Approximate values from a learned model for real and hypothetical materials (not simulated directly)

At the ML-r2SCAN shifted to the HSE06 gap level, ZnCd₃B₈Te₆Se₈S₂ [#2] shows an onset of direct absorption at 1 per μm of 2.6 eV.

At the ML-r2SCAN+rVV10 shifted to the HSE06 gap level, RbInGa₂Br₆ [#146] shows an onset of direct absorption at 1 per μm of 3.7 eV.

According to ML-r2SCAN shifted to the HSE06 gap, Li₂VSbN₄ [#82] has an onset of direct absorption at 1 per μm of 3.3 eV.

According to ML-r2SCAN+U+rVV10 shifted to the HSE06 gap, Ba₇Mn(BO₃)₆ [#148] has an onset of direct absorption at 1 per μm of 2.9 eV.

According to ML-r2SCAN shifted to the HSE06 gap, LaPbO₃ [#15] has an onset of direct absorption at 1 per μm of 2.4 eV.

According to ML-r2SCAN+U shifted to the HSE06 gap, CaMg₁₄NiO₁₆ [#47] has an onset of direct absorption at 1 per μm of 5.5 eV.

According to ML-r2SCAN shifted to the HSE06 gap, AlTa₃O₉ [#15] has an onset of direct absorption at 1 per μm of 5.5 eV.

At the ML-r2SCAN shifted to the HSE06 gap level, Cd₂OTe [#122] shows an onset of direct absorption at 1 per μm of 0.7 eV.

At the ML-r2SCAN shifted to the HSE06 gap level, NiPu2O8 [C2/m] shows an onset of direct absorption at 1 per μm of 2.3 eV.

At the ML-r2SCAN+rVV10 shifted to the HSE06 gap level, C17H15VO [P-1] shows an onset of direct absorption at 1 per μm of 3.1 eV.

According to ML-r2SCAN shifted to the HSE06 gap, Sr₄Nb₃O₁₀(PO₄) [#4] has an onset of direct absorption at 1 per μm of 4.7 eV.

At the ML-r2SCAN shifted to the HSE06 gap level, RaGeO3 [P212121] shows an onset of direct absorption at 1 per μm of 5.4 eV.

According to ML-r2SCAN+U shifted to the HSE06 gap, FeH₂As₂O₇ [#15] has an onset of direct absorption at 1 per μm of 4.1 eV.

At the ML-r2SCAN shifted to the HSE06 gap level, Ca₃Mg₄Cu₂Sn₂Sb₄P₄ [#1] shows an onset of direct absorption at 1 per μm of 1.2 eV.

At the ML-r2SCAN+rVV10 shifted to the HSE06 gap level, Cs₈CaTlBr₃Cl₈ [#12] shows an onset of direct absorption at 1 per μm of 5.3 eV.

According to ML-r2SCAN shifted to the HSE06 gap + spin-orbit coupling, HgMgS2 [R3m] has an onset of direct absorption at 1 per μm of 1.6 eV.

At the ML-r2SCAN shifted to the HSE06 gap level, Li₂MoF₈ [#1] shows an onset of direct absorption at 1 per μm of 4.7 eV.

According to ML-r2SCAN+rVV10 shifted to the HSE06 gap, Cs2BeHfS4 [Fddd] has an onset of direct absorption at 1 per μm of 4.3 eV.

According to ML-r2SCAN+rVV10 shifted to the HSE06 gap, C₂H₃CdCl₂N₃O [#15] has an onset of direct absorption at 1 per μm of 5.7 eV.

At the ML-r2SCAN+U shifted to the HSE06 gap level, CrRhF₆ [#148] shows an onset of direct absorption at 1 per μm of 3.9 eV.

According to ML-r2SCAN shifted to the HSE06 gap, RbGaSnF₆ [#149] has an onset of direct absorption at 1 per μm of 5.5 eV.

At the ML-r2SCAN+rVV10 shifted to the HSE06 gap level, Na₃LiMgSb₂ [#47] shows an onset of direct absorption at 1 per μm of 1.7 eV.

At the ML-r2SCAN+rVV10 shifted to the HSE06 gap level, RbKMnCl₆ [#149] shows an onset of direct absorption at 1 per μm of 2.4 eV.

According to ML-r2SCAN shifted to the HSE06 gap, RaLaAlF₈ [#4] has an onset of direct absorption at 1 per μm of 9.2 eV.